Surrogate-model predictions

ML-predicted HSE06 run on SiC in F-43m, Cd_C-V_C pair carrying total charge -4, 3C finished: migration barrier = 5.01 eV
ML-estimated HSE06 run on zinc-blende ZnSe, Be on interstitial sites in the +2 charge state finished: energy barrier for diffusion (excluding formation) = 0.67 eV